Approximate values: calculated results with some random noise added.

For the hole barrier from the lower sheet into the upper of SnO on CdBr2 (remark: this method failed a lab check: barrier for holes), approximate r2SCAN+rVV10 with HSE06 band edges yields about -2.1 eV.
For the transition level above valence band (0/-1) of a defect pair of tantalum substituting for hafnium and gallium substituting for hafnium in HZO (HfZrO4) (Pc, No. 7, an ordered alloy), approximate PBE0 yields about 5.7 eV.
Approximate r2SCAN (VASP, relaxed) | Ga-doped a-Ti0.33(Si,Ge)0.67/Si0.5Ge0.5 contact sample 4 (dopant on Si site 2, plane 3, coordination: 1 Ge + 3 Si) | shift of the electron barrier | 0.59 eV
The approximate HSE06 hybrid DFT result for the metastable transition level below conduction band (+1/0) of a defect pair of the phosphorus vacancy and cadmium substituting for indium in zinc-blende indium phosphide is 1.32 eV.
Modelling In0.5Al0.5As on (001) In0.5Ga0.5As with C substitution for As at the interface (1.44×10¹⁴ per cm²) with approximate r2SCAN meta-GGA, one finds that the segregation energy (from the interior of In0.5Ga0.5As) is -0.17 eV.
Here the segregation energy (from the interior of Ge) for Zn in place of Ge at the interface of GaAs on Ge(001) (0.78×10¹⁴ per cm²) is given by approximate r2SCAN meta-GGA as about -0.7 eV.
The segregation energy from the bulk for P for Ge in plane 2 (site 3, with 1 Ge and 3 Si as neighbours) at a contact of amorphous Ti0.33(Si,Ge)0.67 on Si0.5Ge0.5, sample 3, according to approximate r2SCAN (Ansatz, on VASP's structure), is about -0.7 eV.
The transition level above valence band (+1/0) for a defect pair of rhenium substituting for molybdenum and oxygen substituting for sulfur in 2H-molybdenum disulphide (P63/mmc, No. 194), according to approximate r2SCAN meta-GGA, is about 0.82 eV.
This section concerns a defect pair of fluorine at an interstitial site and fluorine at an interstitial site in hexagonal gallium nitride (remark: the host may rearrange around F_i–F_i(0); F_i can rearrange into a lower defect), whose binding energy (positive if they attract) (between neutral defects) in approximate HSE06 hybrid DFT is 2.14 eV.
The entry for the Ru (10-12) GB (2× supercell) with interstitial S (site 2) and a host vacancy (loose site) records the approximate LDA (VASP, on a learned potential's structure) segregation energy per defect as about -1.67 eV.
As for a defect pair of indium substituting for zinc and chlorine substituting for selenium in zinc-blende ZnSe, the binding energy (positive if they attract) (between neutral defects) with approximate HSE06 hybrid DFT comes out at about 0.9 eV.
Q: What is the approximate r2SCAN meta-GGA metastable transition level above valence band (0/-1) for O on N's site in wurtzite AlN (P63mc)? A: about 4.9 eV.
Estimated binding energy (positive if they attract) (between neutral defects) for Al on Hf's site next to Sr on Hf's site in HfZrO4 (Pc, an ordered alloy) (remark: the host may rearrange around Al_Hf–Sr_Hf(0)) (approximate HSE06 hybrid DFT): 0.36 eV.
